This document contains no calculations or measurements, only machine-learned estimates of what each named method would give. Some random noise has been added.

The entry for the Pb (111)/MgO (110) interface after the addition of 1.2e15 H atoms per square centimetre (remark: not checked against measurements) records the surrogate DFT (r2SCAN) relaxed interfacial work of separation as 0.2 J m-2.
What does surrogate hybrid DFT (HSE06) give for the E$_b$ for neutral defects (positive means attraction) of the $\mathrm{Ru_{La}}$-$\mathrm{Se_{O}}$ complex in rhombohedral perovskite lanthanum aluminum oxide? 2.26 eV.
This section concerns Fe (110) deposited over Cr at 1/3 monolayer coverage on Ni2Si (210) (remark: not checked against measurements), whose relaxed separation energy per unit area in surrogate DFT (r2SCAN) is 3.86 J m-2.
We consider a film of Cr (110) on Na2O (111) with N at 4.8 atoms per nm² at the interface (remark: not checked against measurements), for which the surrogate DFT (r2SCAN) relaxed work of separation (impurity left on the energetically preferred surface) is 0.39 J m-2.
The association energy for neutral pair from neutral constituents (energy cost of separating the pair) that surrogate hybrid DFT (HSE06) assigns to W incorporated on the Si sublattice complexed with vanadium incorporated on the Ge sublattice in zinc-blende Si0.5Ge0.5 (an ordered alloy) is about 2.0 eV.
The value we adopt for the surrogate hybrid DFT (HSE06) association energy for neutral pair from neutral constituents (energy cost of separating the pair) of the (Ru_W + Sb_W) complex in 2H-Se2W (P63/mmc) is 0.79 eV.
Using surrogate DFT (r2SCAN), we find that the bulk-to-interface segregation energy for substitutional Se on the Si site at the boundary between SiGe (110) and a film of RhGa (remark: an idealized interface) is -2.07 eV.
When As at a site normally held by Ge at the interface of Ir on Ge (001) (remark: an idealized interface) is treated with surrogate DFT (r2SCAN), the dopant segregation energy (positive if the dopant prefers the semiconductor interior to every interface site) is -1.5 eV.
The predicted pair binding energy for neutral pair from neutral constituents (isolated defects minus complex) for a Pd–Bi defect pair (Pd_Ge–Bi_Ge) in Ge, using surrogate hybrid DFT (HSE06), is 1.78 eV.
For the E_b for neutral pair from neutral constituents (energy cost of separating the pair) of a defect pair of a substitutional arsenic atom and a titanium interstitial (As_Si–Tiᵢ) in diamond cubic elemental silicon (Fd-3m), surrogate hybrid DFT (HSE06) yields 0.5 eV.
Going by surrogate r2SCAN+rVV10, the work of separation (relaxed separated slabs minus the joined interface, per unit area, with the impurity on its preferred side) for Pd (001) on Sr-terminated SrSnO3 (010) with Ti at 0.89 monolayer coverage between them (remark: this method failed a lab check: a work of adhesion's change between two substrates) should be about 2.4 J m-2.
The predicted E_bind (> 0 is attractive) for neutral pair from neutral constituents for Mg on In's site next to interstitial Al in bixbyite In2O3 (Ia-3), using surrogate hybrid DFT (HSE06), is 3.77 eV.
System: O_N–B_i in gallium(III) nitride; functional: surrogate hybrid DFT (HSE06); binding energy E_b (neutral pair from neutral constituents, positive if bound): about 0.8 eV.
